Estimated by a model fitted to DFT

| formula | space group | system | method | migration barrier [eV] |
|---|---|---|---|---|
| 4H-CSi | P6_3mc | vacancy-mediated Cl diffusion on the C sublattice, 3+ charge state | ML-estimated DFT-r2SCAN | 4.7 |
| zinc-blende AsB | F-43m | Pt interstitial migration, neutral charge state | ML-predicted DFT-HSE06 | 1.13 |
| zinc-blende GaP | F-43m | Ca interstitial migration, 2+ charge state | estimated DFT-r2SCAN | 1.46 |
| ZnTe | F-43m | F migration by the vacancy mechanism, zinc-blende, on Te's site, paired with a vacancy of Te, charge +2 | surrogate DFT-HSE06 | 1.81 |
| GeO2 | P42/mnm | Nb migration by the interstitial mechanism, rutile, charge +5 | ML-predicted DFT-r2SCAN | 1.53 |
| rhombohedral LiO3Ta | R3c | Be interstitial migration, 2+ charge state | ML-DFT-HSE06 | 1.11 |
| wurtzite BeO | P6_3mc | vacancy-mediated Ge diffusion on the Be sublattice, neutral charge state | ML-DFT-r2SCAN | 2.32 |